# Approximate values from a learned model for real and hypothetical materials (not calculations)

ML-HSE06 hybrid DFT run on SrIr4In2Ge4 (I-42m) finished: formation energy from the elements = -0.56 eV/atom
ML-r2SCAN+rVV10 run on Au (111) coating on orthorhombic perovskite-structured LaScO3 (010) (remark: this method failed a lab check) finished: interfacial work of separation = 1.03 J m-2